Neither calculated nor measured, every value below is a machine-learned model's estimate of what the named method would find. Some random noise has been added.

Our estimated r2SCAN+rVV10 estimate of the work of separation for rock salt-type HfC(001) coated with Ti(0001), with 5.6e14 N atoms per square centimetre at the boundary (remark: this method has passed no lab check, and failed one on pairs that react) is 2.8 J/m2.
With exchange and correlation described by estimated HSE06, the defect-pair binding energy (all species neutral, positive for attraction) for a single Y atom replacing Ge and the Li_Si substitutional defect in adjacent positions in the SiGe lattice is 2.88 eV.
The interfacial work of separation for Pd(001) deposited over Cl at an areal density of 12.6 nm^-2 on TiN(001) (rock salt structure) (remark: not checked against measurements), according to estimated r2SCAN, is about 1.5 J/m².
We consider an extra Ni atom between lattice sites attached to the P3V cluster in germanium, for which the estimated HSE06 incremental binding energy (separate cluster and interstitial minus the combined complex, all neutral) is 3.71 eV.
As for scheelite-type LiYF4(101) covered first with B at an areal density of 13.1 nm^-2 and then with Ta(110) (remark: not checked against measurements), the relaxed interfacial work of separation with estimated r2SCAN comes out at about 0.2 J/m².
The estimated r2SCAN+rVV10 result for the relaxed film-substrate work of separation of an overlayer of W(110) on Ti-ended Ti5Si3(0001) (Mn5Si3 structure) with 6.3e14 atoms/cm² of C at the buried interface (remark: this method has passed no lab check, and failed one on pairs that react) is 4.2 J/m2.
Here the pair binding energy for the Hf_W substitutional defect as a nearest neighbour of one O atom in place of a host S atom in WS2 (P63/mmc) (remark: all defects neutral) is given by estimated HSE06 as 0.41 eV.
